amorphous Ti57Y43 oxide by ML-r2SCAN+rVV10 (remark: a learned potential made the glass) -> Young's modulus (Y) 121 GPa
a-Zn0.48In0.29P0.23O1.49 by ML-r2SCAN+rVV10 (remark: a learned potential made the glass) -> Young's modulus (Y) 84 GPa
amorphous Ta47Al29Si24 oxide by ML-r2SCAN+rVV10 (remark: a learned potential made the glass) -> Young's modulus (Y) 85 GPa
amorphous Ge32In7S28Se33 by ML-r2SCAN+rVV10 (remark: a learned potential made the glass) -> Young's modulus (Y) 24 GPa
a-Si0.78Ta0.22O2.11 by ML-r2SCAN+rVV10 (remark: a learned potential made the glass) -> Young's modulus (Y) 67 GPa
B36Cu5Fe59 amorphous alloy by ML-r²SCAN (remark: a learned potential made the glass; the modulus is about 15% above a fully relaxed glass's) -> Young's modulus (Y) 211 GPa
amorphous Zn74Sn17S9 oxide by ML-r2SCAN+rVV10 (remark: a learned potential made the glass) -> Young's modulus (Y) 97 GPa
amorphous Al50Ti23Sr14Hf13 oxide by ML-r2SCAN+rVV10 (remark: a learned potential made the glass) -> Young's modulus (Y) 117 GPa
a-Ta0.65Lu0.23Nb0.12O2.27 by ML-r2SCAN+rVV10 (remark: a learned potential made the glass) -> Young's modulus (Y) 91 GPa
B10Co87P3 amorphous alloy by ML-r²SCAN (remark: a learned potential made the glass; the modulus is about 15% above a fully relaxed glass's) -> Young's modulus (Y) 161 GPa
a-Hf0.42Zr0.42Ba0.16O1.84 by ML-r2SCAN+rVV10 (remark: a learned potential made the glass) -> Young's modulus (Y) 112 GPa
a-In0.74Al0.16Zr0.1O1.55 by ML-r2SCAN+rVV10 (remark: a learned potential made the glass) -> Young's modulus (Y) 114 GPa
Al87Hf6Si7 amorphous alloy by ML-r²SCAN (remark: a learned potential made the glass; the modulus is about 15% above a fully relaxed glass's) -> Young's modulus (Y) 94 GPa
Co10Mo65Zr25 amorphous alloy by ML-r²SCAN (remark: a learned potential made the glass; the modulus is about 15% above a fully relaxed glass's) -> Young's modulus (Y) 118 GPa
a-Se15Te59Zr26 by ML-r2SCAN+rVV10 (remark: a learned potential made the glass) -> Young's modulus (Y) 27 GPa
B9Hf24Sr41Zr26 amorphous alloy by ML-r²SCAN (remark: a learned potential made the glass; the modulus is about 15% above a fully relaxed glass's) -> Young's modulus (Y) 28 GPa
a-Hf0.5Al0.24Zr0.19Si0.07OxNy (N/(N+O) = 0.49) by ML-r2SCAN+rVV10 (remark: a learned potential made the glass) -> Young's modulus (Y) 162 GPa
a-Ge0.59Al0.41O1.795 by ML-r2SCAN+rVV10 (remark: a learned potential made the glass) -> Young's modulus (Y) 84 GPa
amorphous B69H13Al18 at 2.812 g/cm³ by ML-r2SCAN+rVV10 (remark: a learned potential made the glass) -> Young's modulus (Y) 367 GPa
amorphous Si46K41B13 oxide by ML-r2SCAN+rVV10 (remark: a learned potential made the glass) -> Young's modulus (Y) 31 GPa
a-(SiO2)0.675(La2O3)0.325 by ML-r2SCAN+rVV10 (remark: a learned potential made the glass) -> Young's modulus (Y) 76 GPa
amorphous C53Si47 at 2.686 g/cm³ by ML-r2SCAN+rVV10 (remark: a learned potential made the glass) -> Young's modulus (Y) 273 GPa
a-Ge41Se28Te31 by ML-r2SCAN+rVV10 (remark: a learned potential made the glass) -> Young's modulus (Y) 24 GPa
a-H0.53C0.47 (1.693 g/cm3) by ML-r2SCAN+rVV10 (remark: a learned potential made the glass) -> Young's modulus (Y) 83 GPa
amorphous Si76Ni20P4 oxide by ML-r2SCAN+rVV10 (remark: a learned potential made the glass) -> Young's modulus (Y) 65 GPa
a-Fe34H50La16 (2.298 g/cm3) by ML-r2SCAN+rVV10 (remark: a learned potential made the glass) -> Young's modulus (Y) 110 GPa
a-Ag40Ge36Te24 by ML-r2SCAN+rVV10 (remark: a learned potential made the glass) -> Young's modulus (Y) 44 GPa
Co4Ti18W78 amorphous alloy by ML-r²SCAN (remark: a learned potential made the glass; the modulus is about 15% above a fully relaxed glass's) -> Young's modulus (Y) 192 GPa
amorphous Ge49Te39Se12 by ML-r2SCAN+rVV10 (remark: a learned potential made the glass) -> Young's modulus (Y) 29 GPa
B8Co4Ni88 amorphous alloy by ML-r²SCAN (remark: a learned potential made the glass; the modulus is about 15% above a fully relaxed glass's) -> Young's modulus (Y) 128 GPa
a-Al0.77Y0.13Si0.1OxNy (N/(N+O) = 0.5) by ML-r2SCAN+rVV10 (remark: a learned potential made the glass) -> Young's modulus (Y) 177 GPa
a-Si0.56Al0.33Ca0.11O1.725 by ML-r2SCAN+rVV10 (remark: a learned potential made the glass) -> Young's modulus (Y) 79 GPa